These calculated values have been blurred a little, so none is exact.

With approximate HSE06 hybrid DFT, the barrier to migration in the [0 1 0] direction for diffusion of O-site C via O vacancies in β-Ga2O3 (C2/m, neutral charge state) is 2.78 eV.
For 1L-PtSeS/1L-HfSSe (remark: this method failed a lab check: barrier for holes), approximate r2SCAN+rVV10 with HSE06 band edges gives the valence band offset ΔEv (positive if lower in PtSeS) as 0.53 eV.
For an O–vacancy defect pair (O_F–v_F) in calcium fluoride CaF2 (Fm-3m), we find the approximate HSE06 hybrid DFT (-/2-) thermodynamic transition level above the valence band edge to be 9.2 eV.
Note that the approximate HSE06 hybrid DFT complex binding energy ((Ti_Hf–Y_Zr)^{+} formed from Ti_Hf^{+} + Y_Zr^{0}, > 0 is attractive) for a Ti–Y defect pair (Ti_Hf–Y_Zr) in hafnium zirconium oxide HfZrO4 (Pc, ordered alloy) (remark: the host may rearrange around Ti_Hf–Y_Zr(+1)) is about 0.14 eV.
Question: For an O–P defect pair (O_C–P_Si) in 4H-SiC (P6_3mc), what is the complex binding energy ((O_C–P_Si)^{+} formed from O_C^{0} + P_Si^{+}, > 0 is attractive) in approximate r2SCAN meta-GGA? Answer: about 1.8 eV.
The energy at the Ga site in the second atomic layer of In0.25Ga0.75N relative to the main interface site that approximate r2SCAN meta-GGA assigns to Zn incorporated on Ga or In sites at the In0.25Ga0.75N/GaN(0001) heterojunction interface (2D concentration of 2.85×10¹⁴ atoms per cm²) is 0.01 eV.
As for In0.75Al0.25As0.625Sb0.375/In0.125Al0.875Sb on InAs(001), the conduction band offset ΔEc (positive if lower in In0.75Al0.25As0.625Sb0.375) with approximate HSE06 + spin-orbit coupling comes out at about 0.9 eV.
Going by approximate HSE06 hybrid DFT, the metastable (+/0) thermodynamic transition level above the valence band edge for a N–H defect pair (N_O–H_i) in cubic Sc2O3 should be 0.5 eV.
For the energy change on moving the impurity from bulk silicon to the interface of antimony occupying Ge or Si lattice sites at the interface of Si0.75Ge0.25 on (110)-oriented silicon (2D concentration of 0.6×10¹⁴ atoms per cm²) (remark: the alloy is an ordered stand-in), approximate r2SCAN meta-GGA yields -0.1 eV.
For Bi in an hcp Co matrix (T = 600 K), the approximate r2SCAN meta-GGA Gibbs energy of GB segregation is -0.6 eV.
